{"formula": "(Nb₂O₅)₀.₄₄₉(TiO₂)₀.₅₅₁ glass", "xc": "ML-r²SCAN+rVV10", "remark": "a learned potential made the glass", "Young's modulus (Y) [GPa]": 84}
{"formula": "amorphous Si12Sb4Te84", "xc": "ML-r²SCAN+rVV10", "remark": "a learned potential made the glass", "Young's modulus (Y) [GPa]": 18}
{"formula": "amorphous Ta10Ga67Se23", "xc": "ML-r²SCAN+rVV10", "remark": "a learned potential made the glass", "Young's modulus (Y) [GPa]": 69}
{"formula": "Si₀.₅₁Zn₀.₄₉O₀.₅₆₁N₀.₆₃₃ glass", "xc": "ML-r²SCAN+rVV10", "remark": "a learned potential made the glass", "Young's modulus (Y) [GPa]": 132}
{"formula": "Si₀.₆₂Ba₀.₃₈O₀.₆₄₈N₀.₆₄₈ glass", "xc": "ML-r²SCAN+rVV10", "remark": "a learned potential made the glass", "Young's modulus (Y) [GPa]": 78}
{"formula": "Fe₈₅P₇Te₈ glass", "xc": "ML-r²SCAN", "remark": "a learned potential made the glass; the modulus is about 15% above a fully relaxed glass's", "Young's modulus (Y) [GPa]": 119}
{"formula": "(HfO₂)₀.₄₅(Ta₂O₅)₀.₁₈₃(ZrO₂)₀.₃₆₇ glass", "xc": "ML-r²SCAN+rVV10", "remark": "a learned potential made the glass", "Young's modulus (Y) [GPa]": 127}
{"formula": "amorphous Si67Ba18Co15 oxynitride with 50% N", "xc": "ML-r²SCAN+rVV10", "remark": "a learned potential made the glass", "Young's modulus (Y) [GPa]": 103}
{"formula": "Zr₄₆Pt₄₁Cu₆B₇ glass", "xc": "ML-r²SCAN", "remark": "a learned potential made the glass; the modulus is about 15% above a fully relaxed glass's", "Young's modulus (Y) [GPa]": 102}
{"formula": "As₂₆Te₃₇Se₃₇ glass", "xc": "ML-r²SCAN+rVV10", "remark": "a learned potential made the glass", "Young's modulus (Y) [GPa]": 17}
{"formula": "(In₂O₃)₀.₁₇(SnO₂)₀.₃₀₄(SiO₂)₀.₂₈₁(ZnO)₀.₂₄₆ glass", "xc": "ML-r²SCAN+rVV10", "remark": "a learned potential made the glass", "Young's modulus (Y) [GPa]": 99}
{"formula": "amorphous Co32Fe60Nb8", "xc": "ML-r²SCAN", "remark": "a learned potential made the glass; the modulus is about 15% above a fully relaxed glass's", "Young's modulus (Y) [GPa]": 155}
{"formula": "Si₀.₅₉B₀.₄₁O₁.₀₇₂N₀.₄₈₂ glass", "xc": "ML-r²SCAN+rVV10", "remark": "a learned potential made the glass", "Young's modulus (Y) [GPa]": 84}
{"formula": "(Sc₂O₃)₀.₇₀₉(ZnO)₀.₂₉₁ glass", "xc": "ML-r²SCAN+rVV10", "remark": "a learned potential made the glass", "Young's modulus (Y) [GPa]": 132}
{"formula": "Ga₂₂As₄₄Sb₇Se₂₇ glass", "xc": "ML-r²SCAN+rVV10", "remark": "a learned potential made the glass", "Young's modulus (Y) [GPa]": 37}
{"formula": "(Al₂O₃)₀.₂₂₇(HfO₂)₀.₃₉₃(ZrO₂)₀.₃₈ glass", "xc": "ML-r²SCAN+rVV10", "remark": "a learned potential made the glass", "Young's modulus (Y) [GPa]": 147}
{"formula": "Ta₄₈Fe₄₀Zr₉W₃ glass", "xc": "ML-r²SCAN", "remark": "a learned potential made the glass; the modulus is about 15% above a fully relaxed glass's", "Young's modulus (Y) [GPa]": 128}
{"formula": "Y₆Te₅₆Se₃₈ glass", "xc": "ML-r²SCAN+rVV10", "remark": "a learned potential made the glass", "Young's modulus (Y) [GPa]": 19}
{"formula": "Hf₇As₅₀Te₂₄S₁₉ glass", "xc": "ML-r²SCAN+rVV10", "remark": "a learned potential made the glass", "Young's modulus (Y) [GPa]": 24}
{"formula": "(HfO₂)₀.₆₈(SiO₂)₀.₂₁(MgO)₀.₁₁ glass", "xc": "ML-r²SCAN+rVV10", "remark": "a learned potential made the glass", "Young's modulus (Y) [GPa]": 129}
{"formula": "amorphous Si71Ca29 oxynitride with 14% N", "xc": "ML-r²SCAN+rVV10", "remark": "a learned potential made the glass", "Young's modulus (Y) [GPa]": 82}
{"formula": "Hf₁₉Sb₉Se₇₂ glass", "xc": "ML-r²SCAN+rVV10", "remark": "a learned potential made the glass", "Young's modulus (Y) [GPa]": 28}
{"formula": "Co₈₅Fe₈Nb₇ glass", "xc": "ML-r²SCAN", "remark": "a learned potential made the glass; the modulus is about 15% above a fully relaxed glass's", "Young's modulus (Y) [GPa]": 161}
{"formula": "Ge₄₈Se₄S₄₈ glass", "xc": "ML-r²SCAN+rVV10", "remark": "a learned potential made the glass", "Young's modulus (Y) [GPa]": 32}
{"formula": "(TiO₂)₀.₆₃₅(GeO₂)₀.₃₂₃(Nb₂O₅)₀.₀₄₂ glass", "xc": "ML-r²SCAN+rVV10", "remark": "a learned potential made the glass", "Young's modulus (Y) [GPa]": 91}
{"formula": "amorphous TiO2-Nb2O5-La2O3 (molar ratio 88.9:7.8:3.3)", "xc": "ML-r²SCAN+rVV10", "remark": "a learned potential made the glass", "Young's modulus (Y) [GPa]": 114}
{"formula": "amorphous W63H37 at 2.296 g/cm³", "xc": "ML-r²SCAN+rVV10", "remark": "a learned potential made the glass", "Young's modulus (Y) [GPa]": 253}
{"formula": "(SnO₂)₀.₃₃₂(MgO)₀.₃₃₂(ZnO)₀.₂₆₇(In₂O₃)₀.₀₇ glass", "xc": "ML-r²SCAN+rVV10", "remark": "a learned potential made the glass", "Young's modulus (Y) [GPa]": 119}
{"formula": "In₂₀Ge₂₈Sb₅₂ glass", "xc": "ML-r²SCAN+rVV10", "remark": "a learned potential made the glass", "Young's modulus (Y) [GPa]": 44}
{"formula": "(Ga₂O₃)₀.₃₇(ZnO)₀.₃₂₉(SnO₂)₀.₃₀₁ glass", "xc": "ML-r²SCAN+rVV10", "remark": "a learned potential made the glass", "Young's modulus (Y) [GPa]": 116}
{"formula": "(SiO₂)₀.₇₃₄(B₂O₃)₀.₁₃(Y₂O₃)₀.₀₅₃(CaO)₀.₀₈₃ glass", "xc": "ML-r²SCAN+rVV10", "remark": "a learned potential made the glass", "Young's modulus (Y) [GPa]": 58}
{"formula": "(SiO₂)₀.₇₅₄(La₂O₃)₀.₁₉₈(ZnO)₀.₀₄₈ glass", "xc": "ML-r²SCAN+rVV10", "remark": "a learned potential made the glass", "Young's modulus (Y) [GPa]": 72}